compound; space group; system; theory; remark; result
tetragonal Fe2VF6; P42/mnm, no. 136; -; ML-r²SCAN+U+rVV10; without LO-TO splitting; highest zone-center phonon frequency 522 cm⁻¹
tetragonal PbTaCl7; P-4n2, no. 118; -; ML-DFT (r2SCAN); -; formation energy -1.5 eV per atom
Nb2Se3 on c-BN(001); -; -; ML-r²SCAN with HSE06 band edges; this method failed a lab check; electron barrier 3.5 eV
β-Al0.25In0.5Ga1.25O3/β-(AlxGa1−x)2O3 (x = 0.75), coherently strained to (010)-oriented β-AlIn0.5Ga0.5O3; -; -; an ML model of a dielectric-dependent hybrid with spin–orbit coupling; this method failed a lab check; electron barrier from the first layer into the second 1.6 eV
trigonal Zn3In2Se6(0001) surface; P3m1, no. 156; -; ML-r²SCAN+rVV10; -; work function 4.8 eV
BaSrV2O7; Pnma; Sr migration by the vacancy mechanism, charge: 2, path: the easiest; ML-HSE06 on a learned potential's paths; -; migration barrier 1.5 eV
MgTi2O5; Cmcm; Al on Mg's site, in the growth that favours it most; ML-r²SCAN with HSE06 band edges; further charges may be stable; formation energy with Fermi level in mid gap -1.3 eV
Ca(111) deposited on IrO2(100); -; -; ML-r²SCAN+rVV10; this method failed a lab check; work of separation 4.6 J/m²
orthorhombic aluminium telluride(051) surface; Imm2, no. 44; -; ML-DFT (r2SCAN); -; surface energy 0.4 J/m²
monoclinic scandium niobate; P2/c, no. 13; interstitial H atom (H_i); ML-hybrid DFT (HSE06); further charges may be stable; transition level above valence band (+1/0) 4.3 eV
rhombohedral Sn2Ge4Te7; R-3m, no. 166; neutral vacancy on the Te sublattice (V_Te), Te-rich regime; ML-r²SCAN+rVV10; -; formation energy 0.9 eV
amorphous Si45Sr41Y14 oxide; -; -; an ML model of a learned potential; -; density 3.8 g/cm³
tetragonal NaTi2Ni4Bi2(001) surface; I4/mmm, no. 139; -; ML-DFT (r2SCAN); -; work function 2.4 eV
orthorhombic ZrHf2N; Cmmm, no. 65; -; ML-r²SCAN, quasi-harmonic to first order; -; mean linear thermal expansion at 300 K by r2SCAN 6 10⁻⁶/K
hexagonal Al35CrN36(10-12) surface; P6mm, no. 183; -; ML-DFT (r2SCAN); -; surface energy 2.5 J/m²
Fm-3m HfO2(110) on Pnma YAlO3(100), fit 2; -; -; ML-r²SCAN+rVV10 with HSE06 band edges; -; valence offset (film less substrate) 1.1 eV
film of crystalline SrC on a-Al2O3; -; -; ML-DFT (r2SCAN); "a learned potential made the glass; this method failed a lab check"; effective work function 3.3 eV
LaCeS2F2; P4mm; -; ML-hybrid DFT (HSE06); -; electronic permittivity 4.9
orthorhombic bismuth(III) sulfide; Pnma, no. 62; interstitial Li atom (Li_i); an ML model of the study of a defect (r²SCAN+rVV10, against HSE06's band edges); further charges may be stable; defect's formation energy in mid-gap, under the growth that favours it -0.1 eV
orthorhombic Hf2NbV2N3; Pnn2, no. 34; -; ML-hybrid DFT (HSE06); -; predicted band gap 0.0 eV
orthorhombic CuMgInTe3; C2221, no. 20; -; ML-DFT (r2SCAN); without LO-TO splitting; highest zone-center phonon frequency 268 cm⁻¹
tetragonal ScP2; P4/nmm, no. 129; -; ML-hybrid DFT (HSE06); -; predicted band gap 0.0 eV
amorphous Al42In8Se50 (at.%); -; -; ML-r²SCAN with HSE06's shift; "a learned potential made the glass; this method failed a lab check"; predicted Tauc gap 2.2 eV
amorphous Ga10Ge11Te79; -; -; ML-r²SCAN+rVV10; a learned potential made the glass; formation energy 0.0 eV/atom